Output of a DFT surrogate for materials that may not exist (not calculations)

[ML-r²SCAN+rVV10 with HSE06 band edges] KBr(001) (rock salt structure) with a Re(0001) overlayer: electron barrier = 2.25 eV
[ML-r2SCAN] amorphous Si88Sc12 oxynitride with 35% N (remark: a learned potential made the glass): formation energy = -2.25 eV/atom
[ML-r2SCAN] amorphous SiO2/HfO2 with a mixed-oxide dipole layer (75% Gd, 25% Nd) (remark: a learned potential made the glass; this method failed a lab check; the HfO2 is largely crystalline): threshold shift = -0.485 V
[ML-r²SCAN with HSE06 band edges] hexagonal Al2BP3O12 in P63/m, interstitial O, in the growth that favours it most (remark: further charges may be stable): formation energy with Fermi level in mid gap = 3.19 eV
[ML-r2SCAN] ScInCO in P63mc, (21-30) surface: surface energy = 1.28 J/m²
[ML-r²SCAN+rVV10] amorphous Ta56Al28Si9Nb7 oxide (remark: a learned potential made the glass): density = 5.92 g/cm³
[ML-r2SCAN] LaYGeSe3 in Cm: static dielectric constant = 22.1
[ML-r²SCAN+rVV10] SrMg(100) on top of cubic GaN(100) (remark: this method failed a lab check): work of separation = 3.68 J/m²
[ML-r²SCAN with HSE06 band edges] Ca2Al2O5 in Fmmm, interstitial Ca, in the growth that favours it most (remark: further charges may be stable): formation energy with Fermi level in mid gap = 1.61 eV
[ML-r²SCAN+rVV10] KInSe4 in P212121, (001) surface: ionization potential = 4.60 eV
[ML-r²SCAN+rVV10] Cu(111)–1L ZrS3 interface: unrelaxed work of separation = 1.50 J/m²
[ML-r²SCAN with hybrid band edges] GaN/Ga0.8Mg0.2O1.02N0.25 interface (remark: a learned potential made the glass; this method failed a lab check): electron barrier = 0.27 eV